These calculated values have been blurred a little, so none is exact

InP (F-43m), migration of interstitial Ge, zinc-blende, charge +2
functional: approximate r2SCAN
rate-limiting migration barrier (in all three dimensions): 1 eV

AlN, As_N + V_N complex in the +1 charge state, wurtzite
functional: approximate r2SCAN
activation energy for migration (within the (0 0 1) plane): 4.66 eV

ZnO (P63mc), migration of interstitial Co, wurtzite, charge +2, unpaired electrons: 3
functional: approximate r2SCAN
diffusion barrier (within the (0 0 1) plane): 0.08 eV

Al2O3 (C2/m), interstitially diffusing As carrying total charge -1, θ-phase
functional: approximate r2SCAN
migration barrier (along [0 1 0]): 0.4 eV

Mo, Ru on Mo moving with a neighbouring V_Mo, bcc
functional: approximate r2SCAN
energy barrier for diffusion (excluding formation) (in all three dimensions): 1.37 eV

HfZrO4 (Pc), Cu in interstitial configuration carrying total charge +1, ordered ferroelectric
functional: approximate r2SCAN
long-range migration barrier (along [1 0 0]): 0.75 eV

orthorhombic Si2N2O, interstitially diffusing Mg in charge state +2
functional: approximate r2SCAN
energy barrier for diffusion (excluding formation) (along [0 0 1]): 0.41 eV

SiC, N(C) diffusing via V(C), q = +2, 4H, unpaired electrons: 1
functional: approximate r2SCAN
migration barrier (within the (0 0 1) plane): 4.02 eV

ZnTe (F-43m), migration of interstitial hafnium, zinc-blende, charge +1, unpaired electrons: 3
functional: approximate HSE06
remark: The search reached its limit of time before it had tried every likely hop, so a lower path is likelier than usual; If the spin changes on the way, to 1 unpaired electrons, the barrier in r2SCAN could be as low as 0.99 eV
long-range migration barrier (in all three dimensions): 1.69 eV

monoclinic ZrO2, interstitial Ta atom with charge +5
functional: approximate HSE06
remark: The lowest form's or the saddle's largest moves, in the smaller cell and then in HSE06, add up to over 0.8 Å, so HSE06's value is less sure
diffusion barrier (along [1 0 1]): 1.91 eV

YF3, +2 state of the Hf interstitial, orthorhombic
functional: approximate r2SCAN
remark: At the highest saddle the closed shell isn't the lowest electronic state
long-range migration barrier (along [0 1 0]): 0.98 eV

ZrSiO4, mobile interstitial Ag [+1], zircon-type
functional: approximate r2SCAN
migration barrier (along [0 0 1]): 0.02 eV

GeO2 (P3121), N in interstitial configuration [+3], α-quartz
functional: approximate HSE06
rate-limiting migration barrier (along [0 0 1]): 1.24 eV

HfO2 (Pca21), Fe on interstitial sites [+3], polar orthorhombic, unpaired electrons: 1
functional: approximate r2SCAN
remark: If the spin changes on the way, to 5 unpaired electrons, the barrier in r2SCAN could be as low as 2.20 eV; If the spin changes on the way, to 5 unpaired electrons, the barrier in HSE06 could be as low as 2.04 eV; If the spin changes on the way, to 3 unpaired electrons, the barrier in r2SCAN in the smaller cell could be as low as 2.30 eV
migration barrier (along [0 0 1]): 3.02 eV

TaN (P-6m2), vacancy-mediated P diffusion, WC-type, on N's site, paired with a vacancy of N
functional: approximate r2SCAN
migration enthalpy (within the (0 0 1) plane): 5.37 eV

α-quartz SiO2, -1 state of mobile interstitial Au
functional: approximate r2SCAN
migration barrier (along [0 0 1]): 0.83 eV